Machine-learning estimates for known or invented materials (not simulated directly):

Q: What does ML-r²SCAN+D4 give for the (001) triclinic C12H9ClMnN8 surface [No. 2]?
A: The ionization energy is 4.80 eV.

Task: estimate the ML-r2SCAN result for a (001)-oriented surface of tetragonal ZrO(PO4) [No. 85].
Answer: ionization energy 8.56 eV

Task: estimate the ML-r²SCAN+rVV10 result for the (001) monoclinic InCuZrTe3 surface [No. 12].
Answer: ionization energy 4.43 eV

Q: What does ML-r2SCAN give for the (213) surface of In6AsP5 [I-4]?
A: The ionization energy is 5.31 eV.

Q: What does ML-r2SCAN give for the (012) monoclinic Ba3BiNb3O12 surface [No. 7]?
A: The ionization energy is 5.63 eV.

Task: estimate the ML-r²SCAN+rVV10 result for the (010) triclinic C9H12Cl2NO4P surface [No. 2].
Answer: ionization energy 5.95 eV

Q: What does ML-r2SCAN give for the (001) monoclinic platinum diselenide surface [No. 15]?
A: The ionization energy is 5.42 eV.

Q: What does ML-r²SCAN+rVV10 give for the (001) monoclinic AgHfS2Br surface [No. 11]?
A: The ionization energy is 6.23 eV.